Estimates, from a fitted model

ML-estimated band gap [eV]
EuCd₂Ge₀.₁Sb₁.₉ (P3̄m1, No. 164), 0.50
Cd₀.₈Al₀.₅₂₅Ga₁.₅₇₅Ag₀.₁Te₄, 1.57
CaBe₂P₁.₉₄In₀.₀₆, 1.42
Bi₃Te₅, 0.17
Na₂AgN₃ (Fddd, No. 70), 1.97
Li₂Cu₃(SO₃)₄, 2.99
Ca₁₀Ge₁₆B₄.₂Eu₁.₈O₅₁, 4.96
TlYbCe2Te6, 0.41
Cs3Si2Sn2Sb3Te12, 0.88
Sr₅Te₆Hg (C2/m, No. 12), 2.13
In₁.₅Cu₀.₃Se₂.₇, 1.11
Ga₁.₈₅Cu₀.₄Se₂.₆, 1.82
In₀.₈Ga₀.₂As₀.₅₃₃Sb₀.₄₆₇, 0.27
Ga₀.₉Sb₁.₁Se₀.₀₀₃, 0.58
CuAl0.32Ga0.68Te2, 1.47
Zn₀.₃Mn₀.₇Ga₂Se₄, 2.47
CsTaP₀.₂₅Nb₀.₇₅S₆, 1.55
MnIn2HgS5, 1.61
Rb3Tb2DySe6, 2.88
Ca₂CoAg₂(SeO)₂, 1.58
SrYb₄S₇, 1.95
Be0.92Zn0.08Se, 3.93
Cs2Sn3(BiSe5)2, 1.27
Cd₀.₉₂₆Al₀.₀₄₆₂Ga₀.₀₁₉₈Te₁.₀₀₈, 1.56
Na₃Te₀.₅S₀.₅O₄F (Pnma, No. 62), 4.79
Zn₃Te₂Pd₃Pb₃Se₁₀, 0.78
ErVSe2O8, 2.60
Bi₂Se₂.₅₈S₀.₄₂ (R3̄m, No. 166), 0.35
Ba2InSe4, 2.03
NaGa₀.₉₆In₀.₀₄GeS₄, 3.21
ZnSr₅S₆, 3.60
Cu10Zn2Sb4Se13, 0.97